Approximate values: calculated results with some random noise added.

Entry for interstitial He diffusion in monoclinic zirconia (q = 0): approximate r2SCAN E_m in the (1 0 0) plane = about 1.58 eV.
For Sn migration by the interstitial mechanism in ZrO2 (P21/c, monoclinic, charge +4), the E_mig along [1 0 1] at the approximate HSE06 level of theory is about 1.95 eV.
We report the approximate HSE06 E_mig along [0 0 1] for Ga migration by the interstitial mechanism in TiO2 (P42/mnm, rutile, charge +3) as about 0.20 eV.
Next is interstitial B diffusion in zinc selenide (q = +3), where approximate HSE06 puts the energy barrier for three-dimensional migration at about 1.2 eV.
Estimated energy barrier for three-dimensional migration for vacancy-mediated Al diffusion on the Ga sublattice in gallium antimonide (q = -3) (approximate HSE06): 2.42 eV.
Entry for vacancy-mediated In diffusion on the Zr sublattice in rock-salt zirconium nitride: approximate r2SCAN energy barrier for three-dimensional migration = about 4.5 eV.
For Cl migration by the interstitial mechanism in LaAlO3 (R-3c, rhombohedral, charge -1) (remark: The lowest form's or the saddle's largest moves, in the smaller cell and then in HSE06, add up to over 0.8 Å, so HSE06's value is less sure), approximate HSE06 gives the energy barrier for three-dimensional migration as about 0.81 eV.
Result for interstitial F diffusion in θ-alumina (q = -1), approximate HSE06 level, E_mig along [0 1 0]: 0.92 eV.
As for interstitial Ge diffusion in silicon (q = +2) (remark: In r2SCAN, at the highest saddle, a mostly empty level lies below the host's valence edge, so the defect may not quite hold this charge there), the energy barrier for three-dimensional migration with approximate HSE06 comes out at about 1.59 eV.
Here the E_mig along [0 0 1] for interstitial Mo diffusion in orthorhombic disilicon dinitride oxide (q = +2, unpaired electrons: 4) is given by approximate r2SCAN as about 0.61 eV.
If you need the E_m in the (0 0 1) plane for N migration by the vacancy mechanism in WS2 (P63/mmc, bulk 2H, on S's site, paired with a vacancy of S, charge +1), approximate HSE06 gives 3.4 eV.
